{"compound": "Be5Te3Se2", "space_group": "C2", "method": "ML-r2SCAN meta-GGA", "distance to the next valence band [eV]": 0.007}
{"compound": "trigonal BaGeLi2S4", "space_group": "P3_121", "method": "ML-r2SCAN meta-GGA", "distance to the next valence band [eV]": 0.051}
{"compound": "triclinic Hf7N2O11", "space_group": "P1", "method": "ML-r2SCAN meta-GGA", "distance to the next valence band [eV]": 0.032}
{"compound": "tetragonal BaHfN2", "space_group": "I-42d", "method": "ML-r2SCAN meta-GGA", "distance to the next valence band [eV]": 0.013}
{"compound": "tetragonal Al4As4CdTe", "space_group": "I-4", "method": "ML-r²SCAN+rVV10", "distance to the next valence band [eV]": 0.000}
{"compound": "monoclinic ordered Sr0.5Ca0.5HfGe2O7", "space_group": "Cm", "method": "ML-r2SCAN meta-GGA", "distance to the next valence band [eV]": 0.018}
{"compound": "monoclinic Au2CaCu4O26Se4Y4", "space_group": "Cc", "method": "ML-r2SCAN meta-GGA", "distance to the next valence band [eV]": 0.002}
{"compound": "monoclinic AsBa2BiO11V2", "space_group": "P2_1/c", "method": "ML-r2SCAN meta-GGA", "distance to the next valence band [eV]": 0.000}
{"compound": "hexagonal Ba2CaO6Te", "space_group": "P6_3/mmc", "method": "ML-r2SCAN meta-GGA", "distance to the next valence band [eV]": 0.007}
{"compound": "monoclinic Br4NaSb", "space_group": "C2/c", "method": "ML-r²SCAN+rVV10", "distance to the next valence band [eV]": 0.017}
{"compound": "monoclinic B15Bi2CaK7O30", "space_group": "P2_1", "method": "ML-r2SCAN meta-GGA", "distance to the next valence band [eV]": 0.001}
{"compound": "tetragonal CaCl8K2MnPb", "space_group": "P4mm", "method": "ML-r²SCAN+rVV10", "distance to the next valence band [eV]": 0.168}
{"compound": "orthorhombic C7F8INOSr", "space_group": "P2_12_12_1", "method": "ML-r²SCAN+rVV10", "distance to the next valence band [eV]": 0.000}
{"compound": "monoclinic CaGe2Se4Sn", "space_group": "Pm", "method": "ML-r²SCAN+rVV10", "distance to the next valence band [eV]": 0.585}
{"compound": "monoclinic Bi2O14S2Te2Zn", "space_group": "C2", "method": "ML-r2SCAN meta-GGA", "distance to the next valence band [eV]": 0.059}
{"compound": "hexagonal ordered K2.5Li0.5Sb", "space_group": "P6_3/mmc", "method": "ML-r²SCAN+rVV10", "distance to the next valence band [eV]": 0.001}
{"compound": "monoclinic Cs2O6SnTl2", "space_group": "C2/m", "method": "ML-r2SCAN meta-GGA", "distance to the next valence band [eV]": 0.017}
{"compound": "tetragonal Ag2O2Zn", "space_group": "P4_32_12", "method": "ML-r2SCAN meta-GGA", "distance to the next valence band [eV]": 0.015}
{"compound": "Li16H20INO2", "space_group": "P-1", "method": "ML-r²SCAN+rVV10", "distance to the next valence band [eV]": 0.013}
{"compound": "triclinic C8H20Al2O2", "space_group": "P-1", "method": "ML-r²SCAN+rVV10", "distance to the next valence band [eV]": 0.068}
{"compound": "NdDySnO5", "space_group": "P-1", "method": "ML-r2SCAN meta-GGA", "distance to the next valence band [eV]": 0.076}
{"compound": "monoclinic Cl4ErK", "space_group": "P2/c", "method": "ML-r²SCAN+rVV10", "distance to the next valence band [eV]": 0.001}
{"compound": "Na3Ra2NbSe6", "space_group": "I-42m", "method": "ML-r²SCAN+rVV10", "distance to the next valence band [eV]": 0.051}
{"compound": "tetragonal Ag2GeMgTe4", "space_group": "I-42m", "method": "ML-r²SCAN+rVV10", "distance to the next valence band [eV]": 0.003}
{"compound": "monoclinic HfPt2Sb2Sc", "space_group": "Pm", "method": "ML-r2SCAN meta-GGA", "distance to the next valence band [eV]": 0.005}
{"compound": "rhombohedral Ac4Dy2Mo3O18", "space_group": "R3", "method": "ML-r2SCAN meta-GGA", "distance to the next valence band [eV]": 0.004}
{"compound": "triclinic Ba3H36K2Mg6O21Rb", "space_group": "P-1", "method": "ML-r²SCAN+rVV10", "distance to the next valence band [eV]": 0.022}
{"compound": "Ca2PbCl6", "space_group": "P-31m", "method": "ML-r²SCAN+rVV10", "distance to the next valence band [eV]": 0.879}
{"compound": "triclinic Cl12Fr4SbTl", "space_group": "P1", "method": "ML-r²SCAN+rVV10", "distance to the next valence band [eV]": 0.019}
{"compound": "orthorhombic I2S2", "space_group": "Aea2", "method": "ML-r²SCAN+rVV10", "distance to the next valence band [eV]": 0.012}
{"compound": "monoclinic Br6SnTc", "space_group": "C2/m", "method": "ML-r²SCAN+rVV10", "distance to the next valence band [eV]": 0.249}
{"compound": "Al2Sn2Se5", "space_group": "Pna21", "method": "ML-r²SCAN+rVV10", "distance to the next valence band [eV]": 0.005}